Every entry in this file is a machine-learned estimate of what the listed functional would return, not a calculated or measured result. Some random noise has been added.

The entry for X2 oxyorthosilicate-type Y2SiO5(-111) covered first with B impurities at 5.3e14 cm⁻² and then with Ni(001) (remark: not checked against measurements) records the ML-estimated r2SCAN relaxed work of separation (impurity left on the energetically preferred surface) as about 1.5 J/m².
Applied to a film of Ti(0001) on CaF2(111) (fluorite structure) with 5.6e14 atoms/cm² of S at the interface (remark: not checked against measurements), ML-estimated r2SCAN gives the separation energy per unit area (after relaxation, impurity kept on the side that minimizes the energy) as 0.3 J/m².
Going by ML-estimated r2SCAN+rVV10, the relaxed separation work (lower of the values for leaving the impurity on the film or on the substrate) for the Sb(0001)/Ti-ended 211 MAX-type Ti2SnC(0001) interface after the addition of C at 1 monolayer coverage (remark: this method has passed no lab check, and failed one on pairs that react) should be 1.12 J/m².
The ML-estimated r2SCAN+rVV10 functional places the work of separation after relaxation for the Cd(0001)/polar orthorhombic hafnia-type HfO2(110) junction incorporating H at a dose of 1.3e15 cm^-2 (remark: this method failed a lab check: a work of adhesion's change between two substrates) at 0.3 J/m².
The work of separation (relaxed, with the impurity staying on whichever surface gives the lower energy) for the CoAl(110)/WSi-ended W5Si3(110) (W5Si3 structure) interface with 9.0 atoms/nm² of B (remark: this method has passed no lab check, and failed one on pairs that react), according to ML-estimated r2SCAN+rVV10, is about 3.92 J/m2.
For Rh(111) bonded to CuAl2-type Ni2B(101) with S at a coverage of 0.55 ML in between (remark: this method has passed no lab check, and failed one on pairs that react), ML-estimated r2SCAN+rVV10 gives the separation energy per unit area (after relaxation, impurity kept on the side that minimizes the energy) as 2.1 J/m2.
What does ML-estimated r2SCAN give for the relaxed work of separation (impurity left on the energetically preferred surface) of the Ca(001)-on-Hf-ended aluminium diboride-type HfB2(0001) interface carrying Zr at 4.3 atoms per nm² (remark: not checked against measurements)? 1.71 J/m2.
In the case of Ag(001) in contact with TaSi2(11-21) (C40 structure) across an interface containing O at a dose of 3.5e14 cm^-2 (remark: not checked against measurements), the interfacial work of separation from ML-estimated r2SCAN is 1.2 J/m2.
If ML-estimated r2SCAN is used for a film of Al3Sc(111) on TiSi2(111) (C54 structure) with B at an areal density of 6.7 nm^-2 at the interface (remark: not checked against measurements), the resulting work of separation is 1.9 J/m2.
Going by ML-estimated r2SCAN+rVV10, the work of separation for the TiN(001)/NbB(010) (CrB structure) interface with Ti at a coverage of 0.39 ML (remark: this method has passed no lab check, and failed one on pairs that react) should be about 3.00 J/m².
The table lists the ML-estimated r2SCAN+rVV10 relaxed work of separation (cost per unit area of detaching the film, with the impurity on the more favourable face) for tetragonal zirconia-type ZrO2(001) coated with Pt(001), with Ti at 3.1 atoms per nm² at the boundary (remark: this method failed a lab check: a work of adhesion's change between two substrates) as 1.9 J/m².
Going by ML-estimated r2SCAN, the work of adhesion (energy per area to part the interface into relaxed surfaces, leaving the impurity where the energy is lower) for the Pd(001)/PtCoO2(01-12) (delafossite structure) boundary decorated with a sheet density of 5.8e14 C atoms per cm² (remark: not checked against measurements) should be 1.1 J/m².
If ML-estimated r2SCAN is used for the Cd(0001)/zinc blende-type SiC(110) boundary decorated with Mn impurities at 1.2e15 cm⁻² (remark: not checked against measurements), the resulting relaxed work of adhesion is 2.4 J/m².
System: the interface between Sn(100) and tetragonal zirconia-type ZrO2(001) containing 3.5e14 atoms/cm² of Al (remark: not checked against measurements); functional: ML-estimated r2SCAN; relaxed separation energy per unit area: 0.9 J/m².
Density functional theory with ML-estimated r2SCAN puts the relaxed work of separation for the TiAl(101)/Ti-ended Mn5Si3-type Ti5Si3(0001) interface after the addition of H at a dose of 6.3e14 cm^-2 (remark: not checked against measurements) at 2.11 J/m2.
What does ML-estimated r2SCAN+rVV10 give for the work of adhesion (energy per area to part the interface into relaxed surfaces, leaving the impurity where the energy is lower) of TiO2(110) (rutile structure) covered first with 10.5 atoms of H per square nanometre and then with Cu3Au(111) (remark: this method failed a lab check: a work of adhesion's change between two substrates)? 0.9 J/m².
